According to ML-r²SCAN+rVV10, monoclinic ScOI2 (space group C2, #5) (for T = 300 K) has a κL at 100 nm grain size of 2.50 W/(m K).

According to ML-r²SCAN+rVV10, Sr2MgSe3 (space group Immm) (at 300 K) has a κL at 100 nm grain size of 1.62 W/(m K).

At the ML-r2SCAN meta-GGA level, monoclinic PO2F (phosphorus dioxide fluoride) (space group Cc, #9) (for T = 300 K) shows a κL at 100 nm grain size of 2.58 W/(m K).

At the ML-r2SCAN meta-GGA level, monoclinic Li3Se2O8 (space group P21/c, #14) (for T = 300 K) shows a κL at 100 nm grain size of 1.42 W/(m K).

According to ML-r2SCAN meta-GGA, orthorhombic BiScO3 (bismuth scandium oxide) (space group Pnma, #62) (for T = 300 K) has a κL at 100 nm grain size of 2.24 W/(m K).

According to ML-r²SCAN+rVV10, rhombohedral CsBa2TmSe5 (space group R3, #146) (for T = 300 K) has a κL at 100 nm grain size of 0.69 W/(m K).

At the ML-r2SCAN meta-GGA level, triclinic Li2ZnW2O8 (space group P-1, #2) (for T = 300 K) shows a κL at 100 nm grain size of 2.81 W/(m K).

At the ML-r2SCAN meta-GGA level, trigonal Th2N2Se (space group P-3m1, #164) (for T = 300 K) shows a κL at 100 nm grain size of 9.7 W/(m K).

At the ML-r2SCAN meta-GGA level, trigonal SrAl2Ti2O8 (space group P-3c1, #165) (for T = 300 K) shows a κL at 100 nm grain size of 4.10 W/(m K).

According to ML-r²SCAN+rVV10, tetragonal CdInAlTe4 (space group I-4, #82) (for T = 300 K) has a κL at 100 nm grain size of 1.69 W/(m K).

At the ML-r²SCAN+U level, trigonal MnFe3Sc4O12 (space group P31m, #157) (for T = 300 K) shows a κL at 100 nm grain size of 4.8 W/(m K).

According to ML-r2SCAN meta-GGA, NiSi3P4 (space group I-42m) (at 300 K) has a κL at 100 nm grain size of 16.5 W/(m K).

According to ML-r2SCAN meta-GGA, trigonal Ca10(PO4)6Se (space group P-3, #147) (for T = 300 K) has a κL at 100 nm grain size of 1.18 W/(m K).

At the ML-r2SCAN meta-GGA level, orthorhombic CsPO2Cl2 (space group Pnma, #62) (for T = 300 K) shows a κL at 100 nm grain size of 0.46 W/(m K).

At the ML-r²SCAN+rVV10 level, orthorhombic CrO3 (chromic anhydride) (space group Pmc21, #26) (for T = 300 K) shows a κL at 100 nm grain size of 2.03 W/(m K).

At the ML-r²SCAN+rVV10 level, Pb2CuPaS5 (space group Cmc21) (at 300 K) shows a κL at 100 nm grain size of 0.76 W/(m K).

At the ML-r2SCAN meta-GGA level, rhombohedral InAsO3 (space group R3m, #160) (for T = 300 K) shows a κL at 100 nm grain size of 4.04 W/(m K).

According to ML-r2SCAN meta-GGA, triclinic BaRh2(P2O7)2 (space group P-1, #2) (for T = 300 K) has a κL at 100 nm grain size of 3.00 W/(m K).

According to ML-r2SCAN meta-GGA, cubic NbTiSn (space group F-43m, #216) (for T = 300 K) has a κL at 100 nm grain size of 9.0 W/(m K).

According to ML-r2SCAN meta-GGA, trigonal Sc6MnCu2Si3S17 (space group P3, #143) (for T = 300 K) has a κL at 100 nm grain size of 1.35 W/(m K).

According to ML-r²SCAN+U, Li3MnO2F2 (space group Cmmm) (at 300 K) has a κL at 100 nm grain size of 4.7 W/(m K).

At the ML-r2SCAN meta-GGA level, hexagonal La3WS6Cl3 (space group P63/m, #176) (for T = 300 K) shows a κL at 100 nm grain size of 1.23 W/(m K).

At the ML-r²SCAN+U level, Cr2CoMnO6 (space group P21/c) (at 300 K) shows a κL at 100 nm grain size of 8.9 W/(m K).

At the ML-r²SCAN+rVV10 level, AlS5 (space group C2) (at 300 K) shows a κL at 100 nm grain size of 2.46 W/(m K).